{"compound": "K2TlRhBr6", "space_group": "R-3, #148", "method": "ML-r2SCAN+rVV10", "hole effective mass in the ab plane [m0]": 2.32}
{"compound": "Mg2Cr2PO8", "space_group": "Pmm2, #25", "method": "ML-PBEsol+U", "sub-bandgap reflectance": 0.104}
{"compound": "Ag2(NH3)4CrO4", "space_group": "P-421c", "method": "ML-r2SCAN+rVV10", "highest phonon frequency ω_max [cm-1]": 3412}
{"compound": "Sr2YPuO6", "space_group": "C2/m, #12", "system": "at T = 300 K", "method": "ML-r2SCAN+U", "heat-carrier mean free path (median) [nm]": 25.6}
{"compound": "Fr4AgH3F2", "space_group": "Immm, #71", "method": "ML-r2SCAN+rVV10", "effective mass of electrons along the crystallographic c axis [m0]": 0.78}
{"compound": "Ti14Nb12GeBi7Sb2", "space_group": "I-4m2, #119", "method": "ML-r2SCAN+rVV10", "bulk modulus B [GPa]": 126}
{"compound": "BaCaTeSe", "space_group": "R3m, #160", "method": "ML-r2SCAN+rVV10 and r2SCAN", "largest ωLO among the polar modes [cm-1]": 216}
{"compound": "Ga4CoSi4Ni3Ru4", "space_group": "F-43m, #216", "method": "ML-DFT (r2SCAN)", "CIELAB lightness": 74.1}
{"compound": "FeNi2O6", "space_group": "P-31m, #162", "method": "ML-r2SCAN+U", "bulk modulus B [GPa]": 175}
{"compound": "Sr2Ag2Al3", "space_group": "C2/m, #12", "method": "ML-DFT (r2SCAN)", "imaginary dielectric function ε2(633 nm)": 16.5}
{"compound": "V6OLa", "space_group": "R32, #155", "method": "ML-DFT (r2SCAN)", "mean atomic volume [Å³/atom]": 14.9}
{"compound": "ScZn2Au2", "space_group": "I4/mmm, #139", "method": "ML-DFT (r2SCAN)", "optical reflectivity R at 450 nm [%]": 52.1}
{"compound": "Lu2PSe", "space_group": "Fmm2", "method": "ML-r2SCAN+rVV10", "electronic density of states at the Fermi level N(EF) [per eV per atom]": 0.288}
{"compound": "YHf2Ni2", "space_group": "I4/mmm, #139", "method": "ML-DFT (r2SCAN)", "volume-normalised absorption cross-section of a small spherical particle in water over 400–700 nm [μm²/μm³]": 16.4}
{"compound": "silver(111)–hafnium monosilicide (210) interface", "method": "ML-r2SCAN+rVV10", "remark": "this method failed a lab check", "work of adhesion (limited to the metal's work of cohesion) [J/m^2]": 2.16}
{"compound": "LaNi2Zn", "space_group": "Cmcm, #63", "method": "ML-DFT (r2SCAN)", "optical reflectivity R at 633 nm [%]": 58.1}